Machine-learning estimates, not calculations

ML-estimated r2SCAN+rVV10 gives PtTe(0001) [R$\bar{3}$m] with a Ni(100) [Fm$\bar{3}$m] overlayer an ideal work of separation of 2.23 J/m2. ML-estimated r2SCAN+rVV10 gives TmIn$_3$(111) [Pm$\bar{3}$m] with a Ti$_3$AlN(110) [Pm$\bar{3}$m] overlayer an ideal work of separation of 3.03 J/m2. ML-estimated r2SCAN+rVV10 gives Pnma IrSi(011) on Pm-3m ZrRu(100) an ideal work of separation of 4.15 J/m2. ML-estimated r2SCAN+rVV10 gives Cmcm YGe(010) on I-42d ZnSnP2(110) (remark: this method failed a lab check: work of separation) an ideal work of separation of 1.71 J/m2.